formula & symmetry & functional & vibrational free energy F$_{vib}$ at T = 298 K [meV atom⁻¹] \\
\hline
magnesium tin zirconium oxide (MgSnZrO$_4$) & Imma & ML-r²SCAN+U & 29 \\
CrSnO3 & R-3 & ML-r²SCAN+U & 48 \\
C$_4$H$_6$O$_7$Y & P2$_1$ & ML-r²SCAN+rVV10 & 162 \\
silver gold antimonide (AgAuSb$_3$) & C2/m & ML-DFT (r2SCAN) & -71 \\
ZnC$_{12}$S$_4$H$_8$Te$_2$Cl$_2$ & P$\bar{1}$ & ML-r²SCAN+rVV10 & 133 \\
molybdenum boride (MoB$_2$) & P6/mmm & ML-DFT (r2SCAN) & 68 \\
CaIrWO6 & P-31c & ML-DFT (r2SCAN) & 38 \\
LaHgPd & P-62m & ML-DFT (r2SCAN) & -79 \\
V-Cr compound VCr$_2$ & Fd$\bar{3}$m & ML-DFT (r2SCAN) & 12 \\
ScGe & Cmcm & ML-DFT (r2SCAN) & -10 \\
Na1 P2 S7 V1 & C2 & ML-r²SCAN+rVV10 & 4 \\
KLi2BO3 & Pnma & ML-DFT (r2SCAN) & 61 \\
Ce2BrCl5 & Pm & ML-r²SCAN+U+rVV10 & -35 \\
LaAsSe & P2$_1$3 & ML-DFT (r2SCAN) & -44 \\
scandium iron chromium oxide (Sc$_2$FeCrO$_6$) & P2$_1$/c & ML-r²SCAN+U & 49 \\
CaLa$_2$Zr$_2$GaC$_2$ & P6$_3$/mmc & ML-DFT (r2SCAN) & -15 \\